Values estimated by a neural network for possibly hypothetical materials (not calculations)

ZnVSbO6 (space group P21/m); ML-r²SCAN; largest spin moment within a sphere 0.79 μB